These calculated values have been blurred a little, so none is exact.

Density functional theory with approximate hybrid DFT (HSE06) puts the E_CBM - E(3+/5+) for a C substitutional on O adjacent to a Ga substitutional on Zr in m-zirconium(IV) oxide (remark: the host may rearrange around C_O–Ga_Zr(+5); C_O–Ga_Zr(+5) may not be converged) at 2.75 eV.
The approximate DFT (r2SCAN) prediction for the association energy (V_{Te} (q = +2) + V_{Te} (q = +2) -> (V_{Te}–V_{Te}) (q = +4), positive means attraction) of a vacancy of Te next to a vacancy of Te in zinc-blende CdTe (F-43m) is -0.70 eV.
The approximate LDA (VASP, on a learned potential's structure, mesh ang: 32) value of the segregation energy normalized by the number of defects for a Σ27(115) grain boundary in Ir with B at interstitial site 1, substitutional S at the loose site and substitutional Si at the tight site is -1.66 eV.
If approximate DFT (r2SCAN) is used for Si on N's site next to Ti on Si's site in β-Si3N4 (P63/m) (remark: some electrons of Si_N–Ti_Si(-3) may be the host's own), the resulting E(3−/2−) - E_VBM is about 4.99 eV.
For I41/amd Mg2NF(001) on R-3m Ba3As2O8(0001), the VBO (Mg2NF − Ba3As2O8) at the approximate r2SCAN+rVV10 with HSE06 band edges level of theory is about 2.46 eV.
Within the approximate hybrid DFT (HSE06) approximation, the association energy (neutral defects, positive means attraction) for a La substitutional on Hf adjacent to a W substitutional on Hf in ordered Hf0.5Zr0.5O2 (Pc, modeled as an ordered alloy) takes the value about 2.4 eV.
Based on approximate DFT (r2SCAN), the unrelaxed work of separation for the CuSc/a-Al2O3 interface (remark: a learned potential made the glass) is estimated at 4.01 J/m².
